Machine-learning estimates, not calculations

LiGaO2(100)–Fe(110) interface / ML-predicted r²SCAN+rVV10 (remark: this method failed a lab check: a work of adhesion's change between two substrates) / work of separation 2.04 J/m²
ScNi2(100) (Fd-3m)/NaH(100) (Fm-3m) stack / ML-predicted r²SCAN+rVV10 (remark: this method failed a lab check: work of separation) / work of separation 1.52 J/m²
Pm-3m KZnF3(100) on R-3m RbLuS2(0001) / ML-predicted r²SCAN+rVV10 / work of separation 0.33 J/m²
SrCl2(110) (Fm-3m)/Rb2S(110) (Fm-3m) stack / ML-predicted r²SCAN+rVV10 / work of separation 0.46 J/m²
PrHg(100) (Pm-3m)/LaS(100) (Fm-3m) stack / ML-predicted r²SCAN+rVV10 / work of separation 1.24 J/m²
Pm-3m Ti3AlN(100) on Pnma Sb2Se3(101) / ML-predicted r²SCAN+rVV10 (remark: this method failed a lab check: work of separation) / work of separation 1.57 J/m²
WC(10-10) (P-6m2)/LaCuOSe(101) (P4/nmm) stack / ML-predicted r²SCAN+rVV10 (remark: this method failed a lab check: work of separation) / work of separation 0.99 J/m²
P63/mmc Ru(0001) on Pm-3m SrTl(110) / ML-predicted r²SCAN+rVV10 / work of separation 2.55 J/m²